Q: What does ML-r²SCAN give for an amorphous SiO2/HfO2 stack with an oxide layer whose cations are 75% gadolinium and 25% samarium (remark: a learned potential made the glass; this method failed a lab check; the HfO2 is largely crystalline)?
A: The ΔVt is -0.46 V.

Q: What does ML-r²SCAN give for the Ba impurity in Co at T = 750 K?
A: The ΔG_seg at grain boundaries is -2.2 eV.

Q: What does ML-r²SCAN+rVV10 with HSE06 band edges give for Al(001)/fluorite-type SrF2(111)?
A: The n-SBH is 2.7 eV.

Task: estimate the ML-r²SCAN+rVV10 result for H8C19SN3F9 [P4mm].
Answer: hole effective mass mp* 4 m0

Task: estimate the ML-HSE06 with spin–orbit coupling result for In0.25Al0.6875Ga0.0625N/Cd0.1875Zn0.8125O on In0.25Ga0.75N(0001) (remark: this method failed a lab check).
Answer: conduction band discontinuity ΔEc (positive if higher in Cd0.1875Zn0.8125O) -0.8 eV

Q: What does ML-HSE give for Fe replacing Al in Zn4Al2O7 [P63/mmc, #194] (remark: further charges may be stable)?
A: The donor level (+/0) above Ev is 0.3 eV.

Task: estimate the ML-HSE result for C10H12ClNO2 [P-1, #2].
Answer: predicted E_gap 4.0 eV

Task: estimate the ML-r²SCAN result for the (111) surface plane of Mn4N3 [I4/mmm, #139].
Answer: specific surface energy 1.4 J/m²